Estimates, from a fitted model

For each compound: ML-estimated mean atomic volume [Å³ per atom]; ML-estimated melting temperature [K]; ML-estimated highest phonon frequency [cm⁻¹]; ML-estimated enthalpy of formation [eV/atom]; ML-estimated thermal conductivity [W/(cm K)]
Mg3AlIr2 = 16.58 1500 410 -0.53 0.23
Si10H4N2F5 = 15.80 640 1900 -1.05 0.055
La3Bi5O12 (I-43m, No. 217) = 17.20 1500 660 -2.21 0.012
Ge6MoBrF7 = 18.69 660 550 -1.56 0.010
K2RhI6 = 37.5 720 200 -0.88 0.0063
AlSF3O2 = 12.81 600 1000 -2.57 0.031
H5AuSi6N2Cl2O = 16.98 680 2300 -0.54 0.026
KPdCuSe3 = 24.1 870 260 -0.56 0.013
Cs2C6Br2ClF = 23.8 690 1700 -0.57 0.009
LaCIO3 = 18.49 1300 1500 -2.40 0.025
Sr3Gd4O9 (R3, No. 146) = 16.11 2400 620 -3.50 0.018
CuFe3S3 = 15.89 1200 400 -0.49 0.023
Ba7B13 = 19.03 1800 880 -0.17 0.11
Ca3Cu5Ge9O26 = 10.99 1500 850 -1.94 0.034
Pr3Ni6As5 = 16.26 1700 260 -0.88 0.12
H10C8S2ClO2 = 11.19 370 3200 -0.17 0.019
As2Te2.96S0.04 = 28.3 660 210 -0.05 0.010
Tb2SnN2O2 = 14.48 1900 710 -2.18 0.042
ZnGd2B4O10 = 9.87 1600 1300 -3.02 0.036
KLiMn2Si4Se12 = 25.4 1000 500 -0.79 0.011
Al5NO9 = 10.73 1700 1100 -2.91 0.051
Ti2ZnH6S2O6 = 11.02 780 2500 -1.60 0.015
RbY0.25La0.75S2 = 29.8 1700 260 -2.13 0.018
Ge2H6Se = 15.29 320 2400 0.03 0.040
Sb2H8C6Br8O5 = 18.57 390 3100 -0.44 0.012
Pr6MnBr10 = 32.3 1100 220 -1.84 0.0077
Si4H10O2NCl = 12.76 380 2800 -0.64 0.017
Co16S7 (I-43m, No. 217) = 12.26 1200 400 -0.29 0.025
ScAlNi = 15.98 1600 340 -0.63 0.20
NdAl2Ni (Cmcm) = 18.80 1400 340 -0.62 0.20
Nb4ZnC3 = 12.79 2400 660 -0.61 0.19
Dy0.96Ce0.04B2Ru3 = 13.07 2300 610 -0.48 0.19